## Lu3MgAs3Po (P4/nmm), (001)-oriented surface
ML-r2SCAN+rVV10 results
vacuum work function: 4.53 eV

## Fe in Pt at 700 K
ML-r2SCAN results
ΔG_seg (bulk → GB): 0.09 eV

## Mg3N2 (Ia-3)
ML-r2SCAN results
remark: without LO-TO splitting
highest Γ-point phonon frequency: 624 1/cm

## TiLa2Rh (Fm-3m)
ML-PBEsol results
shear modulus of elasticity: 16.9 GPa